| crystal | symmetry | system | method | remark | result |
|---|---|---|---|---|---|
| Ag2GeS3 (010) covered by LaCuO2 (01-12) | - | - | ML-r²SCAN+rVV10 with HSE06 band edges | - | valence offset (film less substrate) -0.61 eV |
| rhombohedral Nb3Ni4Bi3O20 | R-3m | - | ML-r²SCAN+U | - | bulk modulus 162 GPa |
| AgMg(110) on SnO2(101) (rutile structure) | - | - | ML-r²SCAN+rVV10 with HSE06 band edges | - | electron barrier -0.29 eV |
| amorphous Ba21Ge55Si24 | - | - | ML-r²SCAN+rVV10 | a learned potential made the glass | formation energy -0.21 eV/atom |
| orthorhombic ScMgP(112) surface | Pnma | - | ML-r2SCAN | - | work function 3.49 eV |
| Ho2O2Se (0001) covered by Ge4As2Te7 (0001) | - | - | ML-r²SCAN+rVV10 with HSE06 band edges | 4f levels left out | valence offset (film less substrate) 0.34 eV |
| tetragonal Pr2Sc2Ga8Ge5 | P4mm | - | ML-r2SCAN | 4f levels left out | estimated band gap 0.00 eV |
| amorphous In0.6Hf0.4O1.7–ML MoS2 interface | - | - | ML-r²SCAN with hybrid band edges | a learned potential made the glass; this method failed a lab check | electron barrier 0.28 eV |
| Hf3Th3Cu3Sb8Au3 | Imm2 | (101) surface | ML-RPBE | - | adsorption energy of H by RPBE -0.45 eV |
| cubic Ni3Al | Pm-3m | - | ML-PBEsol + SOC | - | resistivity at 300 K 11.3 μΩ cm |
| AlN (10-10) with a RhTe2 overlayer | - | - | ML-r2SCAN | - | interface energy 2.17 J/m² |
| tetragonal AlZrTaO6 | P4_2nm | - | ML-HSE06 | - | estimated band gap 4.43 eV |